Properties predicted by machine learning for materials that may not exist:

[ML-r²SCAN+rVV10] glassy Si₀.₆Zr₀.₄O₂ (remark: a learned potential made the glass): density = 3.39 g/cm³